Crystal  Functional  Remark  Result
GaAs1−xSbx (x = 0.3125)/In0.0625Al0.8125Ga0.125As heterojunction, pseudomorphic on In0.05Ga0.95As(001)  ML-HSE06 + spin-orbit coupling  this method failed a lab check  barrier height for electrons going from GaAs0.6875Sb0.3125 to In0.0625Al0.8125Ga0.125As 0.1 eV
Al0.375Ga0.625As0.4375Sb0.5625/InP heterojunction, pseudomorphic on In0.625Al0.375As(001)  ML-HSE06 + spin-orbit coupling  this method failed a lab check  barrier height for electrons going from Al0.375Ga0.625As0.4375Sb0.5625 to InP -0.5 eV